Surrogate-model predictions

## zinc-blende ZnSe (space group F-43m), O_i defect in the first coordination shell of one Cl atom in an interstitial position
surrogate HSE06 results
binding energy with pair and constituents neutral: 0.47 eV

## 3C-SiC (space group F-43m), Al_Si-Ge_Si pair
estimated HSE06 results
remark: shallow levels aren't counted
transition level below conduction band (0/-1): 1.97 eV

## beta-Si3N4, complex of Ge at a Si site and Y replacing a Si atom
surrogate HSE06 results
remark: shallow levels aren't counted
+1/0 charge-state transition energy above the VBM: 0.23 eV

## HfZrO4 (space group Pc), B on Hf's site next to interstitial Be, an ordered alloy
ML-estimated HSE06 results
neutral binding energy: 4.93 eV

## wurtzite AlN (space group P63mc), nearest-neighbor pair of an extra, interstitial lithium atom and substitutional lithium on the aluminum sublattice
estimated HSE06 results
complex binding energy, Li_Al(-1) + Li_i(+1) → Li_Al–Li_i(0): 1.38 eV

## rhombohedral LaAlO3 (space group R-3c), Nb on La's site next to interstitial O
estimated HSE06 results
complex binding energy, Nb_La(+2) + O_i(+1) → Nb_La–O_i(+3): 0.21 eV

## silicon, single C interstitial paired with Pd occupying one Si site at nearest-neighbour distance
ML-HSE06 results
pair binding energy at total charge -1: 1.71 eV

## InGaAs2, Ba(i)^+2, ordered zinc-blende
surrogate r2SCAN results
migration barrier: 1.25 eV

## beta-Ga2O3 (space group C2/m), nearest-neighbor pair of a Mn interstitial and a Be_Ga substitution
ML-estimated HSE06 results
energy lowering upon pairing, Be_Ga(-1) + Mn_i(+1) → Be_Ga–Mn_i(0): 1.08 eV

## hafnon, HfSiO4, Al on Si's site next to Ga on Si's site
estimated HSE06 results
defect-pair binding energy for Al_Si(-1) + Ga_Si(0) → Al_Si–Ga_Si(-1): 0.19 eV

## monoclinic ZrO2 (space group P21/c), aluminum at a zirconium site paired with indium replacing a zirconium atom
ML-estimated HSE06 results
remark: shallow levels aren't counted
location of ε(0/-2) above the valence band edge: 1.51 eV

## theta-Al2O3 (space group C2/m), C on the Al sublattice adjacent to W substituting for Al
estimated HSE06 results
remark: shallow levels aren't counted
distance of the +1/0 level below the conduction band: 2.51 eV

## zinc-blende GaAs, Y-on-Ga substitution with a single Sc atom replacing Ga as its nearest neighbour
ML-HSE06 results
binding energy of the 0 complex: -0.01 eV

## α-quartz SiO2, I on O's site next to P on Si's site
ML-predicted HSE06 results
binding energy (positive if they attract) (Fermi level at the conduction band's bottom): 1.66 eV

## rock-salt MgO, Cu interstitial [0]
ML-predicted HSE06 results
kinetic barrier to long-range diffusion: 0.32 eV

## zinc-blende GaP, Ti_Ga substitutional defect as a nearest neighbour of a vacancy left by a missing P atom
ML-predicted HSE06 results
remark: shallow levels aren't counted
transition level above valence band (+2/+1): 0.49 eV